# Values estimated by a neural network

## ML zirconium disulfide supported on antimony(01-12)
ML-r2SCAN+rVV10 with HSE06 band edges results
remark: this method failed a lab check
barrier height ΦBn: 0.27 eV

## ML tin monosulfide supported on cobalt disilicide (111)
ML-r2SCAN+rVV10 with HSE06 band edges results
remark: this method failed a lab check
barrier height ΦBn: 1.32 eV